Throughout this document, values are a machine-learned model's estimates of what the named functional would produce, not calculations or measurements. Some random noise has been added.

Method: ML-predicted HSE06; property: neutral binding energy (referenced to the two isolated neutral defects, positive if pairing is favoured); structure: one Nb atom in an interstitial position adjacent to interstitial Co in MoS2 (P63/mmc); value: 1.0 eV.
The ML-predicted r2SCAN+rVV10 functional places the film-substrate work of separation (including relaxation, with the impurity remaining on the surface where it is more stable) for La(001) on B-ended TiB2(0001) (aluminium diboride structure) with S at 3.2 atoms per nm² where the two meet (remark: this method has passed no lab check, and failed one on pairs that react) at 4.1 J/m².
For a single Ag interstitial bound to a vacant site bordered by three Mg in substitutional positions in Si (Fd-3m), ML-predicted HSE06 gives the interstitial binding energy (relative to the existing neutral cluster and a distant neutral interstitial, positive if bound) as 3.1 eV.
In this work, the relaxed work of separation (impurity left on the energetically preferred surface) for Ga-ended 211 MAX-type Ti2GaC(0001) coated with Ru(0001), with 8.8 atoms of Cl per square nanometre at the boundary (remark: this method has passed no lab check, and failed one on pairs that react) at the ML-predicted r2SCAN+rVV10 level is 0.9 J/m2.
Note that the ML-predicted r2SCAN segregation energy for an interstitial Li atom at the interface of IrO2 on Si(110) (remark: an idealized interface) is -1.2 eV.
In the ML-predicted r2SCAN description of Bi at a site normally held by Ge at the plane of contact between PtGe2 and Ge(111) (remark: an idealized interface), the interfacial segregation energy is -1.6 eV.
